To the reader: each result here is what a machine-learned model estimates the named functional would give, not a calculation or measurement. Some random noise has been added.

If you need the binding energy of the complex (neutral pair from neutral constituents, energy released on pairing) for a nearest-neighbor Co_Ge–Mg_Ge pair in α-germanium, ML-predicted HSE06 gives 0.82 eV.
The ML-predicted r2SCAN work of separation (relaxed separated slabs minus the joined interface, per unit area, with the impurity on its preferred side) for Zr-ended ZrB2 (0001) covered first with sulfur at 0.89 monolayer coverage and then with Al (111) (remark: not checked against measurements) is 1.58 J m⁻².
In this work, the capture energy (drop in energy on adding one neutral interstitial to the neutral cluster) for an interstitial nickel atom added to a vacancy whose nearest neighbours include two Ga in diamond cubic silicon at the ML-predicted HSE06 level is about 2.9 eV.
Density functional theory with ML-predicted r2SCAN+rVV10 puts the relaxed separation energy per unit area for a film of In (101) on rock salt-type TaN (110) with 8.3 atoms of nitrogen per square nanometre at the interface (remark: this method has passed no lab check, and failed one on pairs that react) at 0.3 J m⁻².
Estimated binding energy (positive if they attract) (between neutral defects) for a chlorine–hydrogen defect pair (Cl_{Si}–Hᵢ) in diamond cubic Si (#227) (ML-predicted HSE06): 1.9 eV.
Evaluating the interstitial trapping energy (energy before capture minus energy after, neutral charge states throughout) for the complex formed when the O_i defect joins a dopant-vacancy complex of composition B2V in Si-I with ML-predicted HSE06 gives about 2.79 eV.
Note on substitutional aluminum at the interface that Si3Ge (001) forms with HfO2 (remark: an idealized interface; a learned potential made the glass): dopant segregation energy (positive if the dopant prefers the semiconductor interior to every interface site) with ML-predicted r2SCAN is -1.08 eV.
With the ML-predicted r2SCAN functional, the relaxed film-substrate work of separation for an overlayer of Ti (0001) on Sr-ended SrHfO3 (010) with 12.0 atoms of boron per square nanometre at the buried interface (remark: not checked against measurements) works out to 1.3 J m⁻².
